Machine-learning estimates, not calculations

When a film of CdTe(111)A [F-43m] on CsS(010) [Immm] is calculated with surrogate r2SCAN+rVV10, the interfacial work of separation is 0.36 J/m2.
When a film of TaN(100) [Fm-3m] on KPrTe2(10-14) [R-3m] is calculated with surrogate r2SCAN+rVV10 (remark: this method failed a lab check: work of separation), the interfacial work of separation is 0.93 J/m2.
We ran surrogate r2SCAN+rVV10 on Pnma CoB(001) on Pmc21 ScAlN2(100) [wurtzite (11-20)] (remark: this method failed a lab check: work of separation) and found that its interfacial work of separation is 2.87 J/m2.
When a film of CoB(001) [Pnma] on HfB12(111) [Fm-3m] is calculated with surrogate r2SCAN+rVV10, the interfacial work of separation is 5.43 J/m2.